Estimates, from a fitted model

# ML-estimated bulk modulus [GPa]
Zr2AlB: 120
Ta2SeAg: 110
CsNdSe2: 36
YIN: 36
Nb2Zn3S8: 36
Sr3NaSi23 [#223]: 80
GeC3SO4: 11
Sc8Br3N: 70
Mo2.3Re2.7Si3: 270
Ga6P: 59
Pt7Zn: 260
Y3NaO6: 120
NaC10: 100
BMo0.4Br1.6: 23
Mn0.2Sr0.8As0.968: 49
Li6Ge2O7: 72